At the ML-DFT (r2SCAN) level, the Hf_Sn + Sn_Hf antisite pair in HfSnO4 in P-1 (charge: 0) shows an energy cost of swapping two nearby atoms of 0.00 eV.

According to ML-DFT (r2SCAN), the Si_Zr + Zr_Si antisite pair in ZrSiS in P4/nmm (charge: 0) has an energy cost of swapping two nearby atoms of 5.26 eV.

At the ML-DFT (r2SCAN) level, the Sr_Mg + Mg_Sr antisite pair in Sr16La12Mg5In5 in Pmmm (charge: 0) shows an energy cost of swapping two nearby atoms of 0.49 eV.

According to ML-DFT (r2SCAN), the Ge_Zr + Zr_Ge antisite pair in Th2Zr10Ge3 in Fdd2 (charge: 0) has an energy cost of swapping two nearby atoms of 1.64 eV.

At the ML-DFT (r2SCAN) level, the As_Hg + Hg_As antisite pair in CsHgAsO4 in P-1 (charge: 0) shows an energy cost of swapping two nearby atoms of 2.99 eV.

At the ML-DFT (r2SCAN) level, the As_Mo + Mo_As antisite pair in MoRuAs in F-43m (charge: 0) shows an energy cost of swapping two nearby atoms of 1.49 eV.

At the ML-r²SCAN+U level, the B_Cs + Cs_B antisite pair in CsNbB2O6 in Pmn21 (charge: 0) shows an energy cost of swapping two nearby atoms of 5.49 eV.

At the ML-DFT (r2SCAN) level, Au and Ag on each other's sites in Ag13Au2 in P-1 (charge: 0) shows an energy cost of swapping two nearby atoms of -0.03 eV.

At the ML-DFT (r2SCAN) level, Bi and Tl on each other's sites in Tl3BiO3 in C2/m (charge: 0) shows an energy cost of swapping two nearby atoms of 0.29 eV.

According to ML-DFT (r2SCAN), Si and Cu on each other's sites in Cu5Si3 in P-3m1 (charge: 0) has an energy cost of swapping two nearby atoms of 0.75 eV.

At the ML-DFT (r2SCAN) level, the Au_Si + Si_Au antisite pair in Ba2Au3Si in Imm2 (charge: 0) shows an energy cost of swapping two nearby atoms of 0.09 eV.

According to ML-DFT (r2SCAN), the Ru_Si + Si_Ru antisite pair in LaRuSi in P4/nmm (charge: 0) has an energy cost of swapping two nearby atoms of 3.65 eV.

At the ML-DFT (r2SCAN) level, Ga and Ti on each other's sites in BaSc2Ti5Ga4Pd2 in P4/mmm (charge: 0) shows an energy cost of swapping two nearby atoms of 1.14 eV.

At the ML-DFT (r2SCAN) level, the Sb_Si + Si_Sb antisite pair in TaSiSb in P4/nmm (charge: 0) shows an energy cost of swapping two nearby atoms of 1.67 eV.

At the ML-DFT (r2SCAN) level, W and Y on each other's sites in YW2Si2C in P4/mmm (charge: 0) shows an energy cost of swapping two nearby atoms of 4.15 eV.

According to ML-DFT (r2SCAN), the Ga_W + W_Ga antisite pair in Zr5GaW3 in P63/mcm (charge: 0) has an energy cost of swapping two nearby atoms of 0.39 eV.

At the ML-DFT (r2SCAN) level, Pt/V site exchange in VPt3 in I4/mmm (charge: 0) shows an energy cost of swapping two nearby atoms of 1.16 eV.

At the ML-r²SCAN+rVV10 level, the Cl_O + O_Cl antisite pair in LaOCl in P4/nmm (charge: 0) shows an energy cost of swapping two nearby atoms of 4.39 eV.

At the ML-DFT (r2SCAN) level, the Mn_Zn + Zn_Mn antisite pair in Mn3ZnN in Pm-3m (charge: 0) shows an energy cost of swapping two nearby atoms of 1.66 eV.

At the ML-DFT (r2SCAN) level, the Pu_Cu + Cu_Pu antisite pair in PuCu3S4 in I-42m (charge: 0) shows an energy cost of swapping two nearby atoms of 1.66 eV.

According to ML-DFT (r2SCAN), the Y_Sr + Sr_Y antisite pair in SrYB12 in P4/mmm (charge: 0) has an energy cost of swapping two nearby atoms of 0.92 eV.

According to ML-DFT (r2SCAN), the Ni_Ca + Ca_Ni antisite pair in CaNi2Ge2 in I4/mmm (charge: 0) has an energy cost of swapping two nearby atoms of 3.81 eV.

At the ML-r²SCAN+U level, the Sc_Sr + Sr_Sc antisite pair in SrSc2S4 in Pmmn (charge: 0) shows an energy cost of swapping two nearby atoms of 2.49 eV.

According to ML-DFT (r2SCAN), La and Ti on each other's sites in LaTiGe in P4/nmm (charge: 0) has an energy cost of swapping two nearby atoms of 2.52 eV.